compound  space group  case  functional  result
IrNi₄Ta₂  C2/m, #12  -  ML-r2SCAN  N(E_F) 0.53 per eV per atom
Ag₃Zn₈Ca₉S₁₆  Pca2₁, #29  absolute temperature 300 K  ML-r2SCAN  four-phonon percentage of the total scattering rate of heat-carrying phonons 12
Ac₃CO₂  P3̄m1, #164  -  ML-r2SCAN  solar absorptivity of the opaque material 64 %
Re₄PtCu₅  P4/mmm, #123  -  ML-r2SCAN  N(E_F) 0.56 per eV per atom